Estimates for ideal, clean interfaces

a tetragonal chromium dioxide (110)/cubic copper(I) iodide (110) junction was studied in estimated r2SCAN+rVV10 (remark: this method failed a lab check: work of separation), where its work of separation equals 0.94 J/m².
Within estimated r2SCAN+rVV10, a tetragonal lanthanum oxyfluoride (100)/orthorhombic chromium sulfide bromide (001) junction is found to have a work of separation of 0.32 J/m².